Learned estimates of DFT results (not first-principles results).

When Mo3B2 (100) [P4/mbm] on a RbSmO2 (10-14) [R-3m] substrate, lattice match 3 is calculated with ML-r²SCAN+rVV10 with HSE06 band edges (remark: this method failed a lab check; 4f levels left out), the n-SBH is 1.16 eV. We ran ML-r²SCAN+D3 on glassy SiSbTeSe (atomic ratio Si:Sb:Te:Se = 26:4:58:12) (remark: a learned potential made the glass) and found that its E_form is -0.04 eV/atom. We ran ML-r²SCAN with HSE06 band edges on C on As's site in Be2SnGeAs4 (I-4) (remark: further charges may be stable) and found that its acceptor level (-1/0) above Ev is 0.02 eV. We ran ML-r²SCAN on the FeErSb2 (10-12) surface (P-3m1) and found that its E_surf is 0.78 J m⁻².